Surrogate-model predictions

When the V_O-Cr_i pair in monoclinic HfO2 is calculated with ML-estimated HSE06, the binding energy for E_F pinned at mid-gap is 0.26 eV.
We ran ML-predicted HSE06 on the Hf_Ga-Ta_Ga pair in β-Ga2O3 (C2/m) and found that its binding energy for Hf_Ga(+1) + Ta_Ga(+1) → Hf_Ga–Ta_Ga(+2) is -0.27 eV.
When a defect pair of interstitial Ni and interstitial vanadium in Si is calculated with ML-DFT-HSE06, the binding energy of the complex (energy released on pairing) for neutral pair from neutral constituents is 0.42 eV.
When a complex of a vanadium atom occupying a silicon lattice site and a boron atom occupying a carbon lattice site in zinc blende carborundum is calculated with surrogate HSE, the pair binding energy (positive if bound) for (B$_{\mathrm{C}}$-vanadium$_{\mathrm{Si}}$)$^{•}$ formed from B$_{\mathrm{C}}^{×}$ + vanadium$_{\mathrm{Si}}^{•}$ is 0.47 eV.